Predictions of a model fitted to DFT (not calculations).

Task: estimate the ML-HSE06 + spin-orbit coupling result for the Al₀.₉₃₇₅In₀.₀₆₂₅P/In₀.₃₁₂₅Al₀.₅₆₂₅Ga₀.₁₂₅P interface, (001) orientation, at the in-plane lattice constant of AlP (remark: this method failed a lab check).
Answer: hole barrier from the first layer into the second -0.3 eV